Calculated results with some random noise added

approximate HSE06 predicts that Ti on the Hf sublattice in the first coordination shell of the V_O defect in monoclinic HfO2 has a binding energy (positive if they attract) (between neutral defects) of 1.2 eV. approximate HSE06 gives S on O's site next to Sn on Zn's site in wurtzite ZnO a defect-pair binding energy for S_O(0) + Sn_Zn(+1) + e⁻ → S_O–Sn_Zn(0) of -0.25 eV. approximate HSE06 predicts that substitutional Sb on the Sn site adjacent to a single Zn atom replacing Sn in rutile SnO2 has a binding energy (attraction positive) for Sb_Sn(+1) + Zn_Sn(+1) → Sb_Sn–Zn_Sn(+2) of 0.01 eV. approximate HSE06 predicts that Li on Ga's site next to Zn on Ga's site in β-Ga2O3 has a binding energy of the complex formed via Li_Ga(-1) + Zn_Ga(-1) → Li_Ga–Zn_Ga(-2) of -0.13 eV. approximate HSE06 gives a complex of a single Mg atom replacing Zn and the F interstitial at nearest-neighbour separation in crystalline InGaZnO4, with Ga and Zn ordered in rows (remark: Mg_Zn–F_i can rearrange into a lower defect; F_i can rearrange into a lower defect) a binding energy of the -1 complex of 0.52 eV. approximate HSE06 gives the F_i defect adjacent to one N atom in place of a host O atom in bixbyite In2O3 (remark: N_O–F_i(+4) can rearrange into a lower defect; N_O–F_i(+4) may not be converged; N_O–F_i can rearrange into a lower defect; F_i can rearrange into a lower defect) a stabilization energy of the pair in N_O(+4) + F_i(0) → N_O–F_i(+4) of 0.89 eV. approximate HSE06 predicts that Al on Si's site next to P on Si's site in 4H-SiC (space group P63mc) has a pair binding energy for a Fermi level at the conduction band's bottom of 0.65 eV. approximate HSE06 predicts that Hf on Al's site next to La on Al's site in alpha-Al2O3 (space group R-3c) has an association energy for Hf_Al(+1) + La_Al(0) → Hf_Al–La_Al(+1) of 0.5 eV. approximate HSE06 gives N at an O site next to Si in place of one Zr atom in monoclinic ZrO2 a charge-neutral pair binding energy of 0.78 eV. approximate HSE06 gives a complex of an Al_La substitution and substitutional N on the O sublattice in hexagonal La2O3 (space group P-3m1) a binding energy when E_F lies at the conduction band's bottom of -0.36 eV. approximate HSE06 predicts that the N_O-Ti_Hf complex in zircon-type HfSiO4 has an energy lowering upon pairing, N_O(+2) + Ti_Hf(0) → N_O–Ti_Hf(+2) of 1.09 eV. approximate HSE06 gives N on the Se sublattice and one N atom in place of a host Se atom side by side in zinc-blende ZnSe (space group F-43m) a binding energy of the pair in charge state +3 of 3.64 eV. approximate HSE06 gives Ga on the Mg site next to Li on the Mg site in rock-salt MgO a binding energy when E_F lies at the conduction band's bottom of -0.24 eV. approximate HSE06 gives the first-neighbour pair formed by the Be_Ga substitutional defect and the Ga vacancy in wurtzite GaN (remark: Be_Ga–v_Ga(-4) may not be converged; Be_Ga–v_Ga can rearrange into a lower defect) a binding energy (attraction positive) for Be_Ga(-1) + v_Ga(-3) → Be_Ga–v_Ga(-4) of -1.43 eV. approximate HSE06 gives Cl on Te's site next to Cl on Te's site in zinc-blende ZnTe (remark: the host may rearrange around Cl_Te–Cl_Te(0); the host may rearrange around Cl_Te(-1)) a defect-pair binding energy for Cl_Te(-1) + Cl_Te(+1) → Cl_Te–Cl_Te(0) of 0.74 eV. approximate HSE06 gives the nearest-neighbour pair of a single O interstitial and a single O interstitial in diamond cubic Si (space group Fd-3m) a neutral binding energy of 0.84 eV. approximate HSE06 predicts that a Na_Ca substitution next to Y replacing a Ca atom in cubic CaF2 (remark: the host may rearrange around Na_Ca–Y_Ca(-2); the host may rearrange around Y_Ca(-1)) has a binding energy for Na_Ca(-1) + Y_Ca(-1) → Na_Ca–Y_Ca(-2) of -0.83 eV. approximate HSE06 gives the 1NN complex of the C_As substitutional defect with Si substituting for As in cubic GaAs an equilibrium binding energy at the valence band's top of -0.35 eV. approximate HSE06 predicts that Ca on La's site next to F on O's site in rhombohedral perovskite LaAlO3 has a Fermi-level-dependent binding energy at the valence band's top of 0.09 eV. approximate HSE06 gives Re substituting for W directly beside the S vacancy in 2H-WS2 (remark: the donor level of Re_W is probably too deep) an energy released by the reaction Re_W(+1) + v_S(0) → Re_W–v_S(+1) of -0.15 eV. approximate HSE06 gives F on O's site next to interstitial H in rutile GeO2 a reaction energy gain for F_O(+1) + H_i(+1) → F_O–H_i(+2) of -0.15 eV. approximate HSE06 gives interstitial H with Mg occupying one In site as its nearest neighbour in zinc-blende InP a binding energy for E_F pinned at the valence band's top of 0.54 eV. approximate HSE06 gives one B atom in place of a host Si atom as a nearest neighbour of the N vacancy in β-Si3N4 (space group P63/m) a pair binding energy (B_Si(-1) + v_N(+3) → B_Si–v_N(+2)) of 3.91 eV. approximate HSE06 predicts that a complex of Ag at a Cd site and Ga in place of one Cd atom in zinc-blende CdTe has a binding energy at E_F = the valence band's top of 0.23 eV.